Properties predicted by machine learning for known or invented materials

GaCr7Nb23Hf [Fm-3m]
functional: ML-r2SCAN
vt: 2.4 km/s